crystal & symmetry & theory & Debye characteristic temperature from the first moment of the phonon spectrum [K] \\
\hline
tetragonal BHf$_2$O$_8$P & #82 & ML-DFT (r2SCAN) & 977 \\
trigonal Ge$_3$Se$_2$ & #162 & ML-DFT (r2SCAN) & 283 \\
monoclinic F$_9$MoOSb & #14 & ML-r²SCAN+rVV10 & 632 \\
monoclinic sodium iron oxide Na$_3$Fe$_5$O$_9$ & #15 & ML-r²SCAN+U & 633 \\
monoclinic rubidium indium telluride RbInTe$_2$ & #15 & ML-DFT (r2SCAN) & 169 \\
B2AsSb & P-4m2 & ML-DFT (r2SCAN) & 764 \\
monoclinic Ba$_3$MnO$_{12}$SiW$_2$ & #14 & ML-r²SCAN+rVV10 & 681 \\
orthorhombic chromium fluoride Cr$_2$F$_7$ & #74 & ML-r²SCAN+U & 644 \\
rhombohedral B$_2$O$_6$ScY & #148 & ML-DFT (r2SCAN) & 996 \\
orthorhombic Cu$_3$PdSbSe$_5$ & #28 & ML-DFT (r2SCAN) & 259 \\
NaFe3Ag2Mo6O24 & Cc & ML-r²SCAN+U & 695 \\
orthorhombic intermetallic Ca$_8$Al$_6$Ni$_7$Au & #65 & ML-DFT (r2SCAN) & 341 \\